{"formula": "Rb3Sr2Ge2P10N11", "sg": "R3", "xc": "ML-r2SCAN meta-GGA", "static dielectric constant κ": 9.6}
{"formula": "CsCa12Si4O18(SeO4)2F", "sg": "R-3m", "xc": "ML-r2SCAN meta-GGA", "static dielectric constant κ": 9.5}
{"formula": "CaTiO3", "sg": "Pca21", "xc": "ML-HSE06 hybrid DFT", "static dielectric constant κ": 85}
{"formula": "K2SeO3", "sg": "P-3m1", "xc": "ML-r2SCAN meta-GGA", "static dielectric constant κ": 6.6}
{"formula": "SrCaMgAs2", "sg": "Cmc21", "xc": "ML-r2SCAN and r2SCAN+rVV10", "static dielectric constant κ": 14.8}
{"formula": "C10H6CuN6O8", "sg": "P-1", "xc": "ML-r2SCAN+rVV10 and HSE06", "static dielectric constant κ": 4.39}
{"formula": "MnIn3O6", "sg": "R-3", "xc": "ML-r2SCAN+U", "static dielectric constant κ": 12.9}
{"formula": "Ca2Y2O5", "sg": "P-1", "xc": "ML-r2SCAN meta-GGA", "static dielectric constant κ": 14.6}
{"formula": "Sr3Y(BO3)3", "sg": "R-3", "xc": "ML-r2SCAN meta-GGA", "static dielectric constant κ": 11.2}
{"formula": "Li2MgSeS", "sg": "P3m1", "xc": "ML-r2SCAN meta-GGA", "static dielectric constant κ": 8.3}
{"formula": "BaSb2O6", "sg": "P-31m", "xc": "ML-r2SCAN meta-GGA", "static dielectric constant κ": 9.3}
{"formula": "Er2Si2O7", "sg": "P31m", "xc": "ML-r2SCAN meta-GGA", "static dielectric constant κ": 8.7}
{"formula": "Cu3In(BO3)2", "sg": "R-3", "xc": "ML-r2SCAN meta-GGA", "static dielectric constant κ": 8.5}
{"formula": "CaSr2TiO5", "sg": "Immm", "xc": "ML-r2SCAN meta-GGA", "static dielectric constant κ": 60.4}
{"formula": "In2AlP3", "sg": "I-4m2", "xc": "ML-r2SCAN meta-GGA", "static dielectric constant κ": 11.3}
{"formula": "Cs2Hg3S4", "sg": "Ibam", "xc": "ML-r2SCAN and r2SCAN+rVV10", "static dielectric constant κ": 15.2}
{"formula": "Mg3Mn6Tl4F22", "sg": "P21", "xc": "ML-r2SCAN+U and HSE06", "static dielectric constant κ": 13.5}
{"formula": "Ca2Y2Ge3O11", "sg": "C2/c", "xc": "ML-r2SCAN meta-GGA", "static dielectric constant κ": 11.5}
{"formula": "Ca2ScTaO6", "sg": "P21/c", "xc": "ML-DFT-LDA", "static dielectric constant κ": 30.4}
{"formula": "gamma-CaCl2·4H2O", "xc": "ML-r2SCAN meta-GGA", "static dielectric constant κ": 6.14}
{"formula": "KAl3Si3O10(OH)2", "sg": "P-1", "xc": "ML-r2SCAN meta-GGA", "static dielectric constant κ": 5.27}
{"formula": "Mg2VO4", "sg": "Imma", "xc": "ML-r2SCAN+U and HSE06", "static dielectric constant κ": 13.6}
{"formula": "Be2SrWO6", "sg": "R-3", "xc": "ML-r2SCAN meta-GGA", "static dielectric constant κ": 15.0}
{"formula": "ScRuNOF6", "sg": "Aea2", "xc": "ML-r2SCAN and HSE06", "static dielectric constant κ": 6.07}
{"formula": "MgCd2Te3", "sg": "Cc", "xc": "ML-r2SCAN meta-GGA", "static dielectric constant κ": 9.2}
{"formula": "Tl4WO5", "sg": "I4", "xc": "ML-r2SCAN meta-GGA", "static dielectric constant κ": 39.2}
{"formula": "Ga3S7", "sg": "P21", "xc": "ML-r2SCAN and r2SCAN+rVV10", "static dielectric constant κ": 8.2}
{"formula": "BaCa2Se3", "sg": "P-3m1", "xc": "ML-r2SCAN and r2SCAN+rVV10", "static dielectric constant κ": 11.6}
{"formula": "CaScGaS4", "sg": "Imma", "xc": "ML-r2SCAN meta-GGA", "static dielectric constant κ": 14.1}
{"formula": "CrAsRuO6", "sg": "P42nm", "xc": "ML-PBEsol+U", "static dielectric constant κ": 17.2}
{"formula": "Fe(OH)F", "sg": "R3m", "xc": "ML-r2SCAN and HSE06", "static dielectric constant κ": 7.0}
{"formula": "HoTiTaO6", "sg": "P312", "xc": "ML-r2SCAN+U, with HSE06's ε∞", "static dielectric constant κ": 35.8}